Estimated by a model fitted to DFT

Crystal, Theory, Remark, Work of separation [J/m²]
Pb (111)/fluorite-structured CaF2 (110) interface, surrogate r2SCAN+rVV10, this method failed a lab check: a work of adhesion's change between two substrates, 0.33
AgCuS (001) [Cmcm] with a Rh2P (111) [Fm-3m] overlayer, surrogate r2SCAN+rVV10, this method failed a lab check: work of separation, 2.1
Sr(111) on O-ended PtCoO2(0001) (delafossite structure), surrogate r2SCAN+rVV10, "this method has passed no lab check, and failed one on pairs that react", 4.58
TiTc (100) [Pm-3m] with a LaTe (100) [Fm-3m] overlayer, surrogate r2SCAN+rVV10, -, 2.41
NdSF (001) [P4/nmm] with a Hf3Te2 (001) [I4/mmm] overlayer, surrogate r2SCAN+rVV10, this method failed a lab check: work of separation, 0.32
Cmcm YGe(010) on P-6m2 MoC(10-10), surrogate r2SCAN+rVV10, -, 2.99
ZnRh2O4 (110) [Fd-3m] with a TaB2 (10-11) [P6/mmm] overlayer, surrogate r2SCAN+rVV10, this method failed a lab check: work of separation, 3.09
Fd-3m PrMg2(110) on Fm-3m Ir(100), surrogate r2SCAN+rVV10, -, 4.44